Learned estimates of DFT results for real and hypothetical materials

With ML-RPBE, we obtain for NaIrIn₄ (0 0 1) (Pmma) a RPBE adsorption energy of C of 3.55 eV.
Calculations on the (10-1) surface of Mn3Si8B48 (Pm) with an ML model of the study of adsorption in HSE06+D4 (starting from r²SCAN's structures) yield an adsorption energy ΔE_S calculated with HSE06+D4 of -2.22 eV.
Calculations on B₂AlSn₂ (0001) (P3̄m1) with an ML model of the study of adsorption in HSE06 (starting from r²SCAN's structures) yield an adsorption energy E_ads of H₂O calculated with the HSE06 hybrid functional of -0.07 eV.
With ML-RPBE, we obtain for the (103) surface of InGa4 (I4/mmm) a RPBE adsorption energy of N of 0.74 eV.
With an ML model of the study of adsorption in HSE06+D4 (starting from r²SCAN+rVV10's structures), we obtain for CuAlSi₂As₄ (1 0 1) (Pccn) an adsorption energy ΔE_S calculated with HSE06+D4 of -0.87 eV.
Calculations on Fe₂Nb₃Ru₇O₂ (0 0 1) (Pmma) with ML-RPBE yield a RPBE adsorption energy of H of -0.41 eV.
With ML-RPBE, we obtain for Sr (101̄0) (P6₃/mmc) a RPBE adsorption energy of N of -0.80 eV.
Calculations on KNd₁₁In₉Fe₇ (0001) (R3̄m) with an ML model of the study of adsorption in HSE06 (starting from r²SCAN's structures) yield an E_ads(H) from HSE06 of -0.67 eV.
Calculations on Nb₂MoIn (1 1 0) (P4/nmm) with ML-r2SCAN meta-GGA yield a ΔE_ads(OH) at the r²SCAN level of -1.83 eV.
Calculations on Ti₄V₂C₃As₃ (1 0 0) (C2/c) with an ML model of the study of adsorption in HSE06+D4 (starting from r²SCAN+rVV10's structures) yield an adsorption energy ΔE_O calculated with HSE06+D4 of -1.08 eV.
With an ML model of the study of adsorption in HSE06 (starting from r²SCAN's structures), we obtain for the (112) surface of La2YTe4 (Imma) an E_ads(S) from HSE06 of -1.42 eV.
Calculations on La₃In₄Si (0 0 1) (I4/mcm) with ML-RPBE yield a RPBE adsorption energy of H of -0.22 eV.
Calculations on the (100) surface of Ti63Fe (Fmm2) with ML-RPBE yield a RPBE adsorption energy of H of -0.95 eV.
Calculations on Rh₂Pt₆MgIn₇ (3 1 1) (Fd3̄m) with ML-RPBE yield a RPBE adsorption energy of S of -1.12 eV.
Calculations on KU₃O₈ (1 2 4) (Amm2) with an ML model of the study of adsorption in HSE06 (starting from r²SCAN's structures) yield an adsorption energy E_ads of OH calculated with the HSE06 hybrid functional of -0.34 eV.
Calculations on Ba₃CrN₁₁ (1 0 0) (C2/m) with an ML model of the study of adsorption in HSE06 (starting from r²SCAN's structures) yield an E_ads(H) from HSE06 of -0.12 eV.